Estimated by a model fitted to DFT

Formula, Functional, Remark, Work of separation (WoS) [J/m²]
NbIr3 (111) (Pm-3m)/Os (0001) (P6_3/mmc), surrogate r2SCAN+rVV10, -, 6.54
CdTe (110) (F-43m)/InS (100) (Pnnm), surrogate r2SCAN+rVV10, -, 0.19
F-43m CdTe(111)B on Fddd RuAl2(001), surrogate r2SCAN+rVV10, -, 1.14
Na3P (0001) (P6_3/mmc)/YN (100) (Fm-3m), surrogate r2SCAN+rVV10, -, 0.47
K2Pt (110) (Fm-3m)/Dy2O3 (110) (Ia-3), surrogate r2SCAN+rVV10, -, 0.97
C (100) (Fd-3m)/BaAgP (10-10) (P6_3/mmc), surrogate r2SCAN+rVV10, -, 1.18
Li2Se (110) (Fm-3m)/MoTe2 (0001) (P6_3/mmc), surrogate r2SCAN+rVV10, -, 0.26
YH2 (111) (Fm-3m)/TiH2 (101) (I4/mmm), surrogate r2SCAN+rVV10, -, 1.35
SrTe (100) (Fm-3m)/Si2CN4 (100) (Aea2), surrogate r2SCAN+rVV10, -, 0.72
Th (100) (Fm-3m)/MgTe2 (100) (Pa-3), surrogate r2SCAN+rVV10, this method failed a lab check: work of separation, 2.2
BaMoO3 (111) (Pm-3m)/ScB2 (0001) (P6/mmm), surrogate r2SCAN+rVV10, -, 5.92
CrB (010) (Cmcm)/Ba3SiO5 (001) (I4/mcm), surrogate r2SCAN+rVV10, this method failed a lab check: work of separation, 1.18
LaOF (101) (P4/nmm)/Ge2As2Te5 (0001) (P-3m1), surrogate r2SCAN+rVV10, -, 0.37
BN (110) (F-43m)/CsAuCl3 (001) (I4/mmm), surrogate r2SCAN+rVV10, -, 0.22
PrHg (110) (Pm-3m)/NbTe4 (100) (P4/mcc), surrogate r2SCAN+rVV10, -, 1.46
La2O2Te (103) (I4/mmm)/Ga2O3 (0001) (R-3c), surrogate r2SCAN+rVV10, -, 1.34
V3Ge (111) (Pm-3n)/PtSe2 (0001) (P-3m1), surrogate r2SCAN+rVV10, -, 2.62
Pm-3m YAg(110) on R-3 MnTiO3(01-12), surrogate r2SCAN+rVV10, this method failed a lab check: work of separation, 2.2
K2PdCl6 (111) (Fm-3m)/Pb3O4 (110) (Pbam), surrogate r2SCAN+rVV10, -, 0.35
ScRh3 (111) (Pm-3m)/Rb2Se (111) (Fm-3m), surrogate r2SCAN+rVV10, this method failed a lab check: work of separation, 0.86
MoO2 (101) (P4_2/mnm)/Ho2O2Se (01-11) (P-3m1), surrogate r2SCAN+rVV10, this method failed a lab check: work of separation, 1.4
Pb (111) (Fm-3m)/YSi2 (10-10) (P6/mmm), surrogate r2SCAN+rVV10, -, 1.1
BiTi8O7 (010) (Cmmm)/LaOF (100) (P4/nmm), surrogate r2SCAN+rVV10, this method failed a lab check: work of separation, 1.07
Ta2Se3 (10-1) (P2_1/m)/ZnP2 (001) (P4_32_12), surrogate r2SCAN+rVV10, this method failed a lab check: work of separation, 0.43